# Predictions of a model fitted to DFT for possibly hypothetical materials

1. Lu₃Ga₅O₁₂ garnet: ML-r2SCAN vibrational free energy at 1000 K -213 meV/atom
2. K2Ir(ClO3)6 (R-3): ML-r2SCAN vibrational free energy at 1000 K -222 meV/atom
3. PtIrF6 (R-3): ML-r2SCAN vibrational free energy at 1000 K -277 meV/atom
4. CaNi₂MgSi₂O₈ (P-3m1, no. 164): ML-r2SCAN vibrational free energy at 1000 K -162 meV/atom
5. K₂MnF₅ (potassium pentafluoromanganate(III)) (P4/mmm, no. 123): ML-r²SCAN+U vibrational free energy at 1000 K -346 meV/atom
6. BiTeCl (bismuth tellurochloride) (P3m1, no. 156): ML-r²SCAN+rVV10 vibrational free energy at 1000 K -527 meV/atom
7. Y₂Cr₃O₁₂ (yttrium chromate(VI)) (Fddd, no. 70): ML-r2SCAN vibrational free energy at 1000 K -212 meV/atom
8. Ba₆Sn₅ (C2/m, no. 12): ML-r²SCAN+rVV10 vibrational free energy at 1000 K -583 meV/atom
9. CaB3O5 (Pna21): ML-r2SCAN vibrational free energy at 1000 K -75 meV/atom
10. AgAsS2 (C2/c): ML-r²SCAN+rVV10 vibrational free energy at 1000 K -427 meV/atom
11. Co3MnSe4 (Cm): ML-r2SCAN vibrational free energy at 1000 K -416 meV/atom
12. Ca₂VPbC₂O₉ (Pc, no. 7): ML-r2SCAN vibrational free energy at 1000 K -191 meV/atom